ML estimates for known or invented materials:

ML-r²SCAN+rVV10 predicts that Pd15Se12S8 (space group Pm) has an imaginary part of the interband dielectric function at 1.5 eV of 20.9.
ML-DFT (r2SCAN) gives Mg$_2$GaSi$_3$Pd$_3$ (space group Cm) an imaginary part of the interband dielectric function at 1.5 eV of 20.9.
ML-DFT (r2SCAN) predicts that La2Ir2Pt2P (space group C2/m) has an imaginary part of the interband dielectric function at 1.5 eV of 22.9.
ML-DFT (r2SCAN) gives VMg$_2$Zn (space group P4/mmm) an imaginary part of the interband dielectric function at 1.5 eV of 29.4.
ML-DFT (r2SCAN) gives Tl$_6$V$_3$Cr$_5$Pd$_{26}$ (space group P$\bar{6}$m2) an imaginary part of the interband dielectric function at 1.5 eV of 32.3.
ML-DFT (r2SCAN) predicts that La3Rh4In2 (space group C2/m) has an imaginary part of the interband dielectric function at 1.5 eV of 22.5.
ML-r²SCAN+rVV10 gives Si$_3$AsTe$_6$ (space group P2$_1$/m) an imaginary part of the interband dielectric function at 1.5 eV of 12.0.
ML-DFT (r2SCAN) predicts that Sn$_5$Ti$_4$S (space group P4/mbm) has an imaginary part of the interband dielectric function at 1.5 eV of 26.4.